# Surrogate-model predictions

orthorhombic Ca$_2$SrP$_2$ (130) (Cmc2$_1$, no. 36) by ML-r²SCAN+rVV10 → ionization potential 3.3 eV
Mg3HgTe4 (P-43m), Ir on Te's site by an ML model of the study of a defect (r²SCAN+rVV10, against HSE06's band edges, with one trapped carrier's self-interaction removed) (remark: further charges may be stable) → defect formation energy for a midgap Fermi level, minimized over the allowed atomic chemical potentials 3.9 eV
rhombohedral SmSF (0001) (R$\bar{3}$m, no. 166) by ML-r²SCAN (remark: 4f levels left out) → ionization potential 6.2 eV
VCo3Al2 (P-3m1) by ML-r²SCAN → G 123 GPa
rhombohedral Sc$_{15}$VRu$_8$OsPt$_7$ (21$\bar{3}$1) (R3m, no. 160) by ML-GGA-PBEsol → surface formation energy 2.2 J m⁻²
film of Cu (111) on YF$_3$ (001) by ML-r²SCAN+rVV10 with HSE06 band edges → n-type SBH 4.5 eV
graţianite (Bi$_2$MnS$_4$), temperature: 300 by ML-r²SCAN → directionally averaged lattice thermal conductivity κ$_l$ at 300 K for a monoisotopic composition (Peierls–Boltzmann equation, r2SCAN) 1.3 W/(m·K)
monoclinic LaCu$_3$O$_6$ (C2/c, no. 15) by ML-GGA-PBEsol → ΔE$_f$ -1.3 eV atom⁻¹
Al2 Bi1 S4 (100) surface (P4/nnc, no. 126) by ML-r²SCAN+rVV10 → ionization potential 6.6 eV
hexagonal WPt$_3$Ga$_8$ (P6$_3$/mmc, no. 194) by ML-r²SCAN → unscreened plasma frequency ω$_p$ from the r²SCAN functional 4.1 eV
monoclinic CaAuZnP$_2$ (010) (Cm, no. 8) by ML-r²SCAN → surface formation energy 0.7 J m⁻²
a-Hf$_{0.63}$Ta$_{0.37}$O$_{0.874}$N$_{0.874}$ by ML-r²SCAN with HSE06's shift (remark: a learned potential made the glass; this method failed a lab check) → predicted Tauc-plot optical bandgap 3.1 eV